Estimates for ideal, clean interfaces

| Compound | Functional | Remark | Work of separation [J m⁻²] |
|---|---|---|---|
| I4/mmm Y2BiO2(001) on F-43m CuBr(110) | estimated r²SCAN+rVV10 | this method failed a lab check: work of separation | 1.6 |
| lanthanum hexaboride (111) deposited on zinc ferrite (111) | estimated r²SCAN+rVV10 | this method failed a lab check: work of separation | 1.6 |
| lanthanum copper oxysulfide (101) deposited on tin telluride (111) | estimated r²SCAN+rVV10 | - | 0.7 |
| copper dialuminide (110) deposited on niobium disilicide (0001) | estimated r²SCAN+rVV10 | - | 3.2 |
| C2/c LaNbO4(010) on P-3m1 Ho2O2Se(01-11) | estimated r²SCAN+rVV10 | - | 1 |
| I4/mmm Mn2Au(001) on F-43m BP(110) | estimated r²SCAN+rVV10 | this method failed a lab check: work of separation | 2.6 |
| rhodium(111) deposited on sodium phosphide (0001) | estimated r²SCAN+rVV10 | this method failed a lab check: work of separation | 1.2 |
| PbTi3O7(100) deposited on RbAgO(110) | estimated r²SCAN+rVV10 | - | 0.8 |
| Pm-3n V3Sn(110) on Fd-3m Si(110) | estimated r²SCAN+rVV10 | this method failed a lab check: work of separation | 4.9 |
| P-3m1 PtTe2(0001) on Pmn21 WTe2(001) | estimated r²SCAN+rVV10 | - | 0.3 |
| P63/mmc Er(10-10) on Pm-3m K3OI(100) | estimated r²SCAN+rVV10 | this method failed a lab check: work of separation | 1.5 |
| I4/mcm Mo5Si3(110) on Pm-3m TmAu(100) | estimated r²SCAN+rVV10 | - | 3.4 |
| R-3m Bi2Se3(0001) on Pnma LaFeO3(110) | estimated r²SCAN+rVV10 | - | 0.3 |
| Pnma CsPbBr3(010) on Fd-3m Ge(110) | estimated r²SCAN+rVV10 | - | 0.6 |
| ScPt(110) deposited on thorium monophosphide (100) | estimated r²SCAN+rVV10 | - | 1.7 |
| scandium monosilicide (001) deposited on Ti3Ge(110) | estimated r²SCAN+rVV10 | - | 2.4 |